Estimated by a model fitted to DFT

Compound & Theory & Remark & Work of separation [J/m²] \\
\hline
CuS(0001) (P6$_3$/mmc) on TiAl(001) (P4/mmm) & estimated r2SCAN+rVV10 & - & 5.5 \\
BaAg$_2$(112) (Imma) on Mo$_3$B$_2$(100) (P4/mbm) & estimated r2SCAN+rVV10 & - & 2.15 \\
InSe(0001) (R3m) on UO$_2$F$_2$(0001) (R$\bar{3}$m) & estimated r2SCAN+rVV10 & - & 0.23 \\
film of monoclinic BiVO4(010) on K2PtCl4(001) & estimated r2SCAN+rVV10 & - & 0.24 \\
CdSiAs$_2$(110) (I$\bar{4}$2d) on AgAlS$_2$(110) (I$\bar{4}$2d) & estimated r2SCAN+rVV10 & - & 0.71 \\
P4/mbm Nb3B2(100) on P4/mmm NbRu(111) & estimated r2SCAN+rVV10 & - & 5.34 \\
Fm-3m Ni(111) on Pmc21 AlInN2(010) [wurtzite (10-10)] & estimated r2SCAN+rVV10 & this method failed a lab check: work of separation & 2.41 \\
Bi$_2$Ru$_2$O$_7$(111) (Fd$\bar{3}$m) on TbMg(100) (Pm$\bar{3}$m) & estimated r2SCAN+rVV10 & - & 4.93 \\
Mo$_2$B(101) (I4/mcm) on Ni$_3$N(10$\bar{1}$1) (P6$_3$22) & estimated r2SCAN+rVV10 & - & 5.56 \\
CoGa$_3$(100) (P4$_2$/mnm) on FePt(100) (P4/mmm) & estimated r2SCAN+rVV10 & - & 3.47 \\
YIr$_2$(111) (Fd$\bar{3}$m) on VRh$_3$(111) (Pm$\bar{3}$m) & estimated r2SCAN+rVV10 & - & 4.11 \\
Pm-3m ScRh3(100) on Pnma GeS(001) & estimated r2SCAN+rVV10 & this method failed a lab check: work of separation & 2.48 \\
SrTl(100) (Pm$\bar{3}$m) on ScPd$_3$(100) (Pm$\bar{3}$m) & estimated r2SCAN+rVV10 & - & 2.89 \\
SrTl(110) (Pm$\bar{3}$m) on MgAl$_2$O$_4$(110) (Fd$\bar{3}$m) & estimated r2SCAN+rVV10 & this method failed a lab check: work of separation & 1.14 \\
HfW$_2$(100) (Fd$\bar{3}$m) on GaN(110) (F$\bar{4}$3m) & estimated r2SCAN+rVV10 & this method failed a lab check: work of separation & 3.42 \\
Mn$_5$Ge$_3$(10$\bar{1}$0) (P6$_3$/mcm) on HfIr$_3$(111) (Pm$\bar{3}$m) & estimated r2SCAN+rVV10 & - & 3.72 \\
Zn(0001) (P6$_3$/mmc) on ZnS(0001)A (P6$_3$mc) & estimated r2SCAN+rVV10 & this method failed a lab check: work of separation & 0.42 \\
TiN(100) (Fm$\bar{3}$m) on NbN(10$\bar{1}$2) (P$\bar{6}$m2) & estimated r2SCAN+rVV10 & - & 3.3 \\
Pd$_3$Te$_2$(010) (Cmcm) on Ni(100) (Fm$\bar{3}$m) & estimated r2SCAN+rVV10 & - & 2.85 \\
orthorhombic perovskite-type LaGaO$_3$(100)/Pt$_3$Sn(111) interface & estimated r2SCAN+rVV10 & this method failed a lab check: a work of adhesion's change between two substrates & 1.21 \\
calcium hexaboride-type YB$_6$(111)/Ce(001) interface & estimated r2SCAN+rVV10 & this method has passed no lab check, and failed one on pairs that react & 2.36 \\
F-43m YPtSb(110) on F-43m BeSe(110) & estimated r2SCAN+rVV10 & - & 0.68 \\
Tb(10$\bar{1}$0) (P6$_3$/mmc) on AlInN$_2$(100) (Pmc2$_1$) [wurtzite (11-20)] & estimated r2SCAN+rVV10 & this method failed a lab check: work of separation & 3.07 \\
Ti$_3$AlC(100) (Pm$\bar{3}$m) on CaTe(100) (Fm$\bar{3}$m) & estimated r2SCAN+rVV10 & this method failed a lab check: work of separation & 0.97 \\
P21/c Co2Al9(101) on P63/m Ba4Ta2O9(0001) & estimated r2SCAN+rVV10 & this method failed a lab check: work of separation & 1.47 \\
P63/mmc Ta2GaC(0001) on Fm-3m PrH2(111) & estimated r2SCAN+rVV10 & - & 2.7 \\
I-42d AgAlS2(101) on I-4 ZnAl2Te4(100) & estimated r2SCAN+rVV10 & - & 0.31 \\
Zr$_3$Al$_3$C$_5$(0001) (P6$_3$/mmc) on Fe$_3$Al(110) (Fm$\bar{3}$m) & estimated r2SCAN+rVV10 & - & 3 \\
Ni$_3$S$_2$(21$\bar{3}$1) (R32) on CdAs$_2$(110) (I4$_1$22) & estimated r2SCAN+rVV10 & this method failed a lab check: work of separation & 0.77 \\
TbHg(100) (Pm$\bar{3}$m) on AlAs(100) (F$\bar{4}$3m) & estimated r2SCAN+rVV10 & this method failed a lab check: work of separation & 2.75 \\
P63/mmc C(0001) on Pnma BiF3(100) & estimated r2SCAN+rVV10 & this method failed a lab check: work of separation & 0.29 \\
Pa-3 FeS2(100) on Pna21 ZnGeN2(010) & estimated r2SCAN+rVV10 & - & 2.25 \\